| crystal | symmetry | case | theory | remark | result |
|---|---|---|---|---|---|
| Y3C | Pmmn | (001) surface | ML-r²SCAN | - | surface energy σ 0.93 J/m2 |
| Sr3Ca9Se6N4 | I4/mmm | - | ML-r2SCAN+rVV10 | - | effective mass of electrons 0.52 mₑ |
| Fr2CdCl5 | P4/mmm | - | ML-r2SCAN+U+rVV10 | - | effective mass of electrons 1.74 mₑ |
| a-Al2O3 with a crystalline Al3ZrC4 overlayer, with 7 interfacial O atoms per nm² | - | - | ML-r²SCAN | a learned potential made the glass | unrelaxed Wad 2.03 J/m2 |
| MnCa3Ba8O13 | I4mm | - | ML-r2SCAN+U | - | heat of formation -2.82 eV per atom |
| Zr4IrRh5 | P-3m1 | - | ML-HSE06 | - | estimated E_gap 0.00 eV |
| ordered CuIn0.5Al0.5S2 | I-4 | - | ML-r²SCAN | - | bulk modulus K 80 GPa |
| Hg2P3I | C2/c | - | ML-r²SCAN | - | effective hole mass 0.61 mₑ |
| Pr2HfS5 | Pnma | - | ML-r2SCAN+rVV10 | - | static dielectric constant 18.1 |
| Tl3Al(SO4)4F4 | P-1 | - | ML-r2SCAN+rVV10, averaged at 300 K | - | direction-averaged hole mass 5.8 mₑ |
| SrSn0.5Ti0.5O3/BaZrO3 on Sr0.5Pb0.5HfO3(001) | - | - | an ML model of a dielectric-dependent hybrid + SOC | this method failed a lab check | valence band discontinuity ΔEv (positive if higher in SrSn0.5Ti0.5O3) 0.14 eV |
| Pt10Sc8Ca | I4/m | - | ML-r²SCAN | - | heat of formation -1.24 eV per atom |
| amorphous Al52Mg24Ti15Si9 oxide | - | - | ML-r²SCAN | a learned potential made the glass | formation energy per atom -3.07 eV per atom |
| Cs4BaP10 | R3m | - | ML-HSE06 | - | estimated E_gap 2.24 eV |
| Cs4IrO4 | C2/m | - | ML-r2SCAN and HSE06 | - | static dielectric constant 9.8 |
| Y3Ge5 on AlGaN2(0001) | - | - | ML-r2SCAN with HSE06 band edges | this method failed a lab check | Schottky barrier height for electrons 1.69 eV |